Values estimated by a neural network for materials that may not exist:

Q: What does ML-HSE06 hybrid DFT give for monoclinic CaBe3Ba2Te6 (space group C2/m, #12)?
A: The optical polarizability is 56 Å³ per formula unit.

Task: estimate the ML-r2SCAN and r2SCAN+rVV10 result for monoclinic AuSbSi (space group C2/c, #15).
Answer: optical polarizability 15 Å³ per formula unit

Q: What does ML-HSE06 hybrid DFT give for hexagonal TiK2F6 (space group P63mc, #186)?
A: The optical polarizability is 9 Å³ per formula unit.

Task: estimate the ML-HSE06 hybrid DFT result for orthorhombic VAcO3 (space group Pnma, #62).
Answer: optical polarizability 8 Å³ per formula unit

Q: What does ML-r2SCAN meta-GGA give for orthorhombic CuBSeO (space group I212121, #24)?
A: The optical polarizability is 8 Å³ per formula unit.

Q: What does ML-HSE06 hybrid DFT give for rhombohedral MnB9C (space group R-3m, #166)?
A: The optical polarizability is 14 Å³ per formula unit.

Task: estimate the ML-r2SCAN and r2SCAN+rVV10 result for orthorhombic Cd2MgTeS2 (space group Cmc21, #36).
Answer: optical polarizability 23 Å³ per formula unit

Q: What does ML-r2SCAN meta-GGA give for monoclinic BaB2Si2O8 (space group C2/c, #15)?
A: The optical polarizability is 14 Å³ per formula unit.

Task: estimate the ML-r2SCAN meta-GGA result for monoclinic YB3O6 (space group C2/c, #15).
Answer: optical polarizability 10 Å³ per formula unit

Task: estimate the ML-r2SCAN meta-GGA result for monoclinic AuTlSr2O6 (space group C2/m, #12).
Answer: optical polarizability 20 Å³ per formula unit

Task: estimate the ML-HSE06 hybrid DFT result for trigonal AlKBaF6 (space group P312, #149).
Answer: optical polarizability 8 Å³ per formula unit

Task: estimate the ML-r2SCAN and HSE06 result for BaCuP2O7 (space group P21/c).
Answer: optical polarizability 13 Å³ per formula unit

Task: estimate the ML-HSE06 hybrid DFT result for tetragonal V2NaCsI3Br3 (space group I-4, #82).
Answer: optical polarizability 36 Å³ per formula unit

Q: What does ML-HSE06 hybrid DFT give for CaAl2AgF9 (space group P4/mmm)?
A: The optical polarizability is 10 Å³ per formula unit.

Q: What does ML-r2SCAN and r2SCAN+rVV10 give for C18H26Cl2N2 (space group C2)?
A: The optical polarizability is 21 Å³ per formula unit.

Task: estimate the ML-HSE06 hybrid DFT result for monoclinic SnCs2SiTe4 (space group P21/c, #14).
Answer: optical polarizability 47 Å³ per formula unit

Q: What does ML-HSE06 hybrid DFT give for tetragonal MgSr2S3 (space group P-42m, #111)?
A: The optical polarizability is 18 Å³ per formula unit.

Task: estimate the ML-HSE06 hybrid DFT result for monoclinic ZrTl2I4Cl2 (space group C2/m, #12).
Answer: optical polarizability 43 Å³ per formula unit

Task: estimate the ML-HSE06 hybrid DFT result for monoclinic MoB2O6 (space group P21, #4).
Answer: optical polarizability 11 Å³ per formula unit

Q: What does ML-r2SCAN and r2SCAN+rVV10 give for tetragonal AlInTl2Te4 (space group P4/nbm, #125)?
A: The optical polarizability is 45 Å³ per formula unit.

Q: What does ML-HSE06 hybrid DFT give for rhombohedral GePdF6 (space group R-3, #148)?
A: The optical polarizability is 8 Å³ per formula unit.

Q: What does ML-HSE06 hybrid DFT give for CsNaHfS3 (space group Cmcm)?
A: The optical polarizability is 20 Å³ per formula unit.

Task: estimate the ML-HSE06 hybrid DFT result for Mg3Cd2HgSe6 (space group I-42d).
Answer: optical polarizability 43 Å³ per formula unit

Task: estimate the ML-HSE06 hybrid DFT result for NaLa2NbO6 (space group P21/c).
Answer: optical polarizability 17 Å³ per formula unit

Q: What does ML-HSE06 hybrid DFT give for monoclinic Fe2Li3O5 (space group Cm, #8)?
A: The optical polarizability is 12 Å³ per formula unit.

Q: What does ML-r2SCAN meta-GGA give for CdGaAsTe (space group R3m)?
A: The optical polarizability is 21 Å³ per formula unit.

Task: estimate the ML-HSE06 hybrid DFT result for monoclinic CdTiU2Na4O8F6 (space group Pm, #6).
Answer: optical polarizability 25 Å³ per formula unit

Task: estimate the ML-r2SCAN+rVV10 and PBEsol+U result for tetragonal SnMnK2Te4 (space group I-42m, #121).
Answer: optical polarizability 44 Å³ per formula unit

Task: estimate the ML-r2SCAN+U and HSE06 result for monoclinic CeTeO3F (space group P21/c, #14).
Answer: optical polarizability 11 Å³ per formula unit

Q: What does ML-HSE06 hybrid DFT give for monoclinic ZnHoB5O10 (space group P21/c, #14)?
A: The optical polarizability is 15 Å³ per formula unit.

Task: estimate the ML-HSE06 hybrid DFT result for trigonal Mg7Cu2S8 (space group P-3m1, #164).
Answer: optical polarizability 42 Å³ per formula unit

Task: estimate the ML-PBEsol+U result for orthorhombic ZnEu2Na2SbF7 (space group Immm, #71).
Answer: optical polarizability 24 Å³ per formula unit